Machine-learning estimates for materials that may not exist (not simulated directly)

ML-r²SCAN gives La6PdAg5 [No. 65] a dielectric loss factor ε″ at 633 nm wavelength of 13.
ML-r²SCAN predicts that La2Sc3Pd2 [I-42m] has a dielectric loss factor ε″ at 633 nm wavelength of 19.
ML-r²SCAN gives LaPt2Ga2 [No. 139] a dielectric loss factor ε″ at 633 nm wavelength of 10.
ML-r²SCAN predicts that Y4GePS2 [No. 10] has a dielectric loss factor ε″ at 633 nm wavelength of 7.